Machine-learning estimates, not calculations

1. zinc-blende SiGe, complex formed by a substitutional As impurity at the Si site and a substitutional Mn impurity at the Ge site, atomically ordered alloy: ML-estimated HSE06 binding energy Eb for As_{Si}⁺ + Mn_{Ge}⁻ → (As_{Si}-Mn_{Ge})⁰ (positive means attraction) 0.88 eV
2. α-quartz SiO₂, complex formed by an interstitial Cu atom and an interstitial Cu atom: surrogate HSE06 binding energy Eb for EF at the VBM (positive means attraction) -2.76 eV
3. hexagonal BN, complex formed by a substitutional Na impurity at the B site and a substitutional Sr impurity at the B site: estimated HSE06 binding energy Eb for Na_{B}⁻ + Sr_{B}⁻ → (Na_{B}-Sr_{B})²⁻ (positive means attraction) 1.39 eV
4. zinc-blende GaAs, complex formed by an interstitial C atom and an interstitial H atom: estimated HSE06 binding energy Eb for Cᵢ⁰ + Hᵢ⁺ → (Cᵢ-Hᵢ)⁺ (positive means attraction) 1.4 eV
5. 2H-WS₂ (space group P6₃/mmc, #194), complex formed by an interstitial Co atom and an interstitial Ni atom: surrogate HSE06 binding energy Eb for Coᵢ⁺ + Niᵢ⁰ → (Coᵢ-Niᵢ)⁺ (positive means attraction) 0.07 eV
6. HfZrO4 (space group Pc), I on O's site next to interstitial Zr, an ordered alloy: estimated HSE06 binding energy Eb for I_{O}⁺ + Zrᵢ²⁺ → (I_{O}-Zrᵢ)³⁺ (positive means attraction) 0.03 eV
7. InGaZnO₄ (space group P2/m, #10), complex formed by a substitutional P impurity at the O site and an interstitial N atom, atomically ordered alloy: surrogate HSE06 binding energy Eb for EF at midgap (positive means attraction) 2.07 eV
8. monoclinic ZrO₂ (space group P2₁/c, #14), complex formed by a substitutional S impurity at the O site and a substitutional Se impurity at the O site: ML-HSE06 binding energy Eb for S_{O}⁶⁺ + Se_{O}²⁺ → (S_{O}-Se_{O})⁸⁺ (positive means attraction) -0.6 eV
9. cubic diamond (C), complex formed by a substitutional As dopant and an interstitial F atom: ML-estimated HSE06 binding energy Eb for As_{C}⁺ + Fᵢ⁻ → (As_{C}-Fᵢ)⁰ (positive means attraction) 0.89 eV
10. α-GaN, complex formed by a substitutional Be impurity at the Ga site and the Ga self-interstitial: estimated HSE06 binding energy Eb for Be_{Ga}⁻ + Gaᵢ⁺ → (Be_{Ga}-Gaᵢ)⁰ (positive means attraction) 2.3 eV
11. bixbyite In₂O₃, complex formed by a substitutional Ga impurity at the In site and an interstitial Na atom: ML-predicted HSE06 binding energy Eb for Ga_{In}⁰ + Naᵢ⁺ → (Ga_{In}-Naᵢ)⁺ (positive means attraction) 0.23 eV
12. β-Ga₂O₃, complex formed by a substitutional F impurity at the O site and a substitutional Y impurity at the Ga site: surrogate HSE06 binding energy Eb for neutral pair from neutral constituents (positive means attraction) 0.16 eV
13. 2H-MoS2 (space group P63/mmc), Nb on Mo's site next to interstitial O: ML-predicted HSE06 binding energy Eb for Nb_{Mo}⁻ + Oᵢ⁰ → (Nb_{Mo}-Oᵢ)⁻ (positive means attraction) 0.08 eV
14. diamond cubic Si (space group Fd-3m, #227), complex formed by an interstitial C atom and an interstitial Co atom: ML-estimated HSE06 binding energy Eb for neutral pair from neutral constituents (positive means attraction) 1.56 eV
15. zinc-blende InP (space group F-43m), La on In's site next to interstitial Cu: ML-predicted HSE06 binding energy Eb for La_{In}⁰ + Cuᵢ⁺ → (La_{In}-Cuᵢ)⁺ (positive means attraction) 0.12 eV
16. 4H-SiC, complex formed by a substitutional Al impurity at the C site and a substitutional F impurity at the C site: ML-HSE06 binding energy Eb for Al_{C}⁰ + F_{C}²⁺ → (Al_{C}-F_{C})²⁺ (positive means attraction) 2.11 eV
17. rutile SnO₂ (space group P4₂/mnm, #136), complex formed by a substitutional Ga impurity at the Sn site and an interstitial Ni atom: ML-estimated HSE06 binding energy Eb for neutral pair from neutral constituents (positive means attraction) 2.85 eV
18. cubic Sc₂O₃ (space group Ia-3, #206), complex formed by an interstitial Fe atom and an interstitial Fe atom: ML-estimated HSE06 binding energy Eb for Feᵢ⁰ + Feᵢ⁺ → (Feᵢ-Feᵢ)⁺ (positive means attraction) 0.5 eV
19. wurtzite AlN, complex formed by a substitutional Be impurity at the Al site and an interstitial Cl atom: ML-HSE06 binding energy Eb for neutral pair from neutral constituents (positive means attraction) 3.95 eV
20. wurtzite ZnO (space group P6₃mc, #186), complex formed by an interstitial F atom and an interstitial F atom: ML-HSE06 binding energy Eb for Fᵢ⁻ + Fᵢ⁰ → (Fᵢ-Fᵢ)⁻ (positive means attraction) 0.88 eV
21. zinc-blende GaSb, complex formed by a substitutional Ca impurity at the Ga site and a substitutional Sr impurity at the Ga site: ML-HSE06 binding energy Eb for Ca_{Ga}⁻ + Sr_{Ga}⁻ + 2 h⁺ → (Ca_{Ga}-Sr_{Ga})⁰ (positive means attraction) 0.01 eV
22. A-type La₂O₃, complex formed by a substitutional N impurity at the O site and a substitutional W impurity at the La site: surrogate HSE06 binding energy Eb for N_{O}⁻ + W_{La}³⁺ → (N_{O}-W_{La})²⁺ (positive means attraction) 1.7 eV
23. bixbyite Y₂O₃, complex formed by a substitutional Ga impurity at the Y site and a substitutional P impurity at the Y site: ML-estimated HSE06 binding energy Eb for neutral pair from neutral constituents (positive means attraction) 0.74 eV
24. hexagonal GeO₂, complex formed by a substitutional N impurity at the O site and a substitutional Sc impurity at the Ge site: surrogate HSE06 binding energy Eb for EF at the CBM (positive means attraction) -1.3 eV
25. sapphire (Al₂O₃), complex formed by a substitutional Hf impurity at the Al site and a substitutional P impurity at the O site: ML-HSE06 binding energy Eb for Hf_{Al}⁺ + P_{O}³⁺ → (Hf_{Al}-P_{O})⁴⁺ (positive means attraction) -0.7 eV
26. anatase (TiO₂), complex formed by a substitutional N impurity at the O site and a substitutional Ta impurity at the Ti site: ML-predicted HSE06 binding energy Eb for N_{O}⁷⁺ + Ta_{Ti}⁺ → (N_{O}-Ta_{Ti})⁸⁺ (positive means attraction) -0.82 eV
27. Ge-I, complex formed by a substitutional In dopant and a substitutional Pd dopant: ML-estimated HSE06 binding energy Eb for In_{Ge}⁻ + Pd_{Ge}⁺ → (In_{Ge}-Pd_{Ge})⁰ (positive means attraction) 0.7 eV
28. monoclinic HfO₂, complex formed by a substitutional F impurity at the O site and a substitutional Si impurity at the O site: estimated HSE06 binding energy Eb for F_{O}⁺ + Si_{O}⁶⁺ → (F_{O}-Si_{O})⁷⁺ (positive means attraction) -1.1 eV
29. CuAu-I ordered InGaAs₂, complex formed by a substitutional Al impurity at the In site and a missing In atom, atomically ordered alloy: ML-predicted HSE06 binding energy Eb for Al_{In}⁰ + v_{In}²⁻ → (Al_{In}-v_{In})²⁻ (positive means attraction) 0.06 eV
30. beta-Si₃N₄, complex formed by a substitutional As impurity at the Si site and a substitutional C impurity at the N site: ML-HSE06 binding energy Eb for As_{Si}⁺ + C_{N}⁻ → (As_{Si}-C_{N})⁰ (positive means attraction) 1.69 eV
31. zinc-blende ZnSe (space group F-43m, #216), complex formed by a Se-on-Zn antisite defect and a substitutional Sn impurity at the Zn site: ML-predicted HSE06 binding energy Eb for Se_{Zn}⁻ + Sn_{Zn}⁰ → (Se_{Zn}-Sn_{Zn})⁻ (positive means attraction) 0.6 eV
32. sinoite (Si₂N₂O), complex formed by a substitutional Ga impurity at the N site and a substitutional Li impurity at the Si site: ML-HSE06 binding energy Eb for Ga_{N}⁺ + Li_{Si}⁻ → (Ga_{N}-Li_{Si})⁰ (positive means attraction) 4.9 eV